{"compound": "Sm2InSi3", "space_group": "Pnma, #62", "method": "ML-DFT-r2SCAN", "ω_p [eV]": 2.82}
{"compound": "In0.5625Al0.4375As0.4375P0.5625/HgxCd1−xSe (x = 0.3125), pseudomorphic on GaAs(001)", "method": "ML-HSE06+SOC", "remark": "this method failed a lab check", "CBO (Hg0.3125Cd0.6875Se − In0.5625Al0.4375As0.4375P0.5625) [eV]": -1.20}
{"compound": "HgCdSi2As4", "space_group": "Pc, #7", "system": "V_Hg migration, ion charge: 2, path: the easiest", "method": "ML-r2SCAN on a learned potential's paths", "diffusion energy barrier [eV]": 1.12}
{"compound": "HgGa4P4Se", "space_group": "R3m, #160", "system": "Mg_Ga center", "method": "ML-DFT-HSE06", "remark": "further charges may be stable", "E(0/-) - E_VBM [eV]": 0.02}
{"compound": "Pd/Ga2AsSb(001) interface", "method": "ML-DFT-r2SCAN", "specific interface energy γ_i [J/m^2]": -1.91}
{"compound": "SrNi3As3", "space_group": "Pm-3n", "method": "ML-r2SCAN+rVV10", "ω_p [eV]": 4.01}
{"compound": "NiSi2(111)/monolayer α-In2Se3 (tetrahedral In down) junction", "method": "ML-r2SCAN+rVV10", "unrelaxed W_sep [J/m^2]": 0.29}
{"compound": "Zn2GaSbN4", "space_group": "I-4, #82", "method": "ML-DFT-r2SCAN", "low-frequency dielectric constant": 11.5}
{"compound": "amorphous Sb23Se39S38 (at.%)", "method": "ML-r2SCAN with HSE06's shift", "remark": "a learned potential made the glass; this method failed a lab check", "predicted Tauc optical gap [eV]": 1.40}
{"compound": "amorphous Fe58Ni30Zr9Al3 (at.%)", "method": "ML-DFT-r2SCAN", "remark": "a learned potential made the glass", "material density [g/cc]": 7.77}
{"compound": "CaTi2O4", "space_group": "I41/a", "method": "ML-DFT-r2SCAN", "shear modulus μ [GPa]": 46.5}
{"compound": "K3VSe4", "space_group": "P-1, #2", "method": "ML-r2SCAN and r2SCAN+rVV10", "low-frequency dielectric constant": 8.1}
{"compound": "IrV2Mn", "space_group": "Immm, #71", "method": "ML-DFT-r2SCAN", "compression modulus [GPa]": 174}
{"compound": "Zr8C5O4", "space_group": "P2_1/m, #11", "method": "ML-DFT-r2SCAN", "predicted electronic band gap [eV]": 0.00}
{"compound": "GdB2 on InAlAs2(110)", "method": "ML-DFT-r2SCAN", "specific interface energy γ_i [J/m^2]": 0.27}
{"compound": "amorphous Al0.58Si0.42O1.513N0.132", "method": "ML-r2SCAN+rVV10", "remark": "a learned potential made the glass", "energy of formation from the elements [eV/atom]": -2.90}
{"compound": "KLaSiSe4", "space_group": "P2_1, #4", "method": "ML-DFT-r2SCAN", "shear modulus μ [GPa]": 11.5}
{"compound": "Er2FeAl8", "space_group": "P4/mmm, #123", "method": "ML-DFT-r2SCAN", "remark": "4f levels left out", "predicted electronic band gap [eV]": 0.00}
{"compound": "NbN on CdSe(0001)", "method": "ML-DFT-r2SCAN", "specific interface energy γ_i [J/m^2]": 0.08}
{"compound": "V9Fe3Cu8W20", "space_group": "Cmme", "method": "ML-DFT-r2SCAN", "shear modulus μ [GPa]": 101}
{"compound": "amorphous Ba0.6La0.4O1.2 on monolayer MoS2", "method": "ML-r2SCAN with hybrid band edges", "remark": "a learned potential made the glass; this method failed a lab check", "electron injection barrier [eV]": 3.12}
{"compound": "MgZn4S5", "space_group": "Cmc21", "system": "(110) surface, from the bulk band edges", "method": "ML-DFT-HSE06", "ionization potential [eV]": 6.87}
{"compound": "largely disordered CrIr–amorphous ZrO2 interface", "method": "ML-DFT-r2SCAN", "remark": "a learned potential made the glass", "rigid work of separation [J/m^2]": 3.17}
{"compound": "Sm2IrCu3", "space_group": "P6/mmm", "system": "(10-12) surface", "method": "ML-DFT-r2SCAN", "specific surface energy [J/m^2]": 1.24}